Estimates from a network trained on simulations for possibly hypothetical materials

We ran ML-r2SCAN shifted to the HSE06 gap on lanthanum yttrium zirconium oxide (La3YZr4O14) [#166] and found that its static refractive index n(0) is 2.0.